## Co in Rh at 650 K
ML-r²SCAN results
ΔG_seg at grain boundaries: -0.18 eV

## Au in the Cu matrix (T = 500 K)
ML-r²SCAN results
ΔG_seg at grain boundaries: -0.33 eV

## I in the W matrix (T = 600 K)
ML-r²SCAN results
ΔG_seg at grain boundaries: -2.36 eV

## La in the Ni matrix (T = 850 K)
ML-r²SCAN results
ΔG_seg at grain boundaries: -2.19 eV

## Mg in the Cu matrix (T = 900 K)
ML-r²SCAN results
ΔG_seg at grain boundaries: -0.44 eV

## Mo dissolved in Co (hcp) at 600 K
ML-r²SCAN results
ΔG_seg at grain boundaries: -0.25 eV

## As in the Ni matrix (T = 550 K)
ML-r²SCAN results
ΔG_seg at grain boundaries: -0.64 eV

## Sc in Cu at 700 K
ML-r²SCAN results
ΔG_seg at grain boundaries: -0.80 eV

## Mg in the Pt matrix (T = 800 K)
ML-r²SCAN results
ΔG_seg at grain boundaries: 0.05 eV

## Be in the Mo matrix (T = 800 K)
ML-r²SCAN results
ΔG_seg at grain boundaries: -1.33 eV

## Ru in hcp Co at 550 K
ML-r²SCAN results
ΔG_seg at grain boundaries: -0.20 eV

## Bi in the Ni matrix (T = 500 K)
ML-r²SCAN results
ΔG_seg at grain boundaries: -1.16 eV

## F in Co at 550 K
ML-r²SCAN results
ΔG_seg at grain boundaries: -1.30 eV

## H in the Ti matrix (T = 600 K)
ML-r²SCAN results
ΔG_seg at grain boundaries: 0.01 eV

## Mg in the Cu matrix (T = 600 K)
ML-r²SCAN results
ΔG_seg at grain boundaries: -0.46 eV

## O in the Al matrix (T = 550 K)
ML-r²SCAN results
ΔG_seg at grain boundaries: -0.33 eV